{"formula": "Gd2ZrMn2Cr4O21", "sg": "P-1", "case": "at 300 K", "xc": "ML-r2SCAN+U", "isotopically pure lattice thermal conductivity [W/(m K)]": 2.01}
{"formula": "Sr5(AsS4)3F", "sg": "P-1", "case": "300 K", "xc": "ML-DFT-r2SCAN", "isotopically pure lattice thermal conductivity [W/(m K)]": 0.60}
{"formula": "TlAgGeS3", "sg": "P321", "case": "temperature: 300", "xc": "ML-DFT-r2SCAN", "mean lattice thermal conductivity with one isotope of each element at 300 K by the Boltzmann equation in r2SCAN [W/(m K)]": 0.38}
{"formula": "Ca6UTl2Pt3O16", "sg": "Pbam", "case": "300 K", "xc": "ML-DFT-r2SCAN", "isotopically pure lattice thermal conductivity [W/(m K)]": 2.78}